Q: What does ML-r²SCAN give for Co2Ga (Pnma)?
A: The shear sound velocity is 2.78 km s⁻¹.

Task: estimate the ML-r²SCAN result for Ga₄PtCoSr₂ (Amm2).
Answer: shear sound velocity 2.10 km s⁻¹

Task: estimate the ML-r²SCAN result for HfU2PdPt8 (Pmmm).
Answer: shear sound velocity 1.92 km s⁻¹

Task: estimate the ML-r2SCAN+rVV10 result for CdTbRbTe₃ (Cmcm).
Answer: shear sound velocity 1.55 km s⁻¹

Q: What does ML-r²SCAN give for SrGeN₂ (P2₁/c)?
A: The shear sound velocity is 2.60 km s⁻¹.

Task: estimate the ML-r²SCAN result for Sn₅Cu₂Ca₅ (Immm).
Answer: shear sound velocity 2.45 km s⁻¹

Q: What does ML-r2SCAN+rVV10 give for PH₄Zn₂CoO₃F₂ (P2₁)?
A: The shear sound velocity is 2.38 km s⁻¹.

Q: What does ML-r²SCAN give for AlZnNb₄C₂ (P6/mmm)?
A: The shear sound velocity is 3.98 km s⁻¹.

Q: What does ML-r²SCAN give for Al₃IrHf₃Ge₂ (R-3m)?
A: The shear sound velocity is 2.48 km s⁻¹.

Task: estimate the ML-r²SCAN result for Sm4Zn2Ga5 (P2/m).
Answer: shear sound velocity 2.24 km s⁻¹

Task: estimate the ML-r²SCAN result for InTaMoC (P-3m1).
Answer: shear sound velocity 3.02 km s⁻¹

Q: What does ML-r²SCAN give for Os₆V₄Sc₅ (Pca2₁)?
A: The shear sound velocity is 2.76 km s⁻¹.

Task: estimate the ML-r2SCAN+rVV10 result for SnTiO3 (C2/m).
Answer: shear sound velocity 2.63 km s⁻¹

Q: What does ML-r²SCAN give for Al11Cu4P15Pd6 (Pmmm)?
A: The shear sound velocity is 3.30 km s⁻¹.

Task: estimate the ML-r²SCAN result for ScSe₂Cu (Pn-3).
Answer: shear sound velocity 2.46 km s⁻¹

Task: estimate the ML-r2SCAN+rVV10 result for Bi₃Te₂Se (I4/mmm).
Answer: shear sound velocity 1.40 km s⁻¹